Estimated by a model fitted to DFT

Task: estimate the ML-estimated r²SCAN+rVV10 result for cubic SrHg (110) grown on cubic La2O3 (110) (remark: this method failed a lab check: work of separation).
Answer: work of separation 1.2 J m-2

Task: estimate the ML-estimated r²SCAN+rVV10 result for Pnma LaRhO3(100) on F-43m GaAs(110).
Answer: work of separation 1.8 J m-2

Q: What does ML-estimated r²SCAN+rVV10 give for I4/m Nb5Te4(100) on F-43m YNiSb(110) (remark: this method failed a lab check: work of separation)?
A: The work of separation is 1 J m-2.

Task: estimate the ML-estimated r²SCAN+rVV10 result for cubic ScAl3 (111) grown on rhombohedral Sb2Te3 (0001) (remark: this method failed a lab check: work of separation).
Answer: work of separation 0.8 J m-2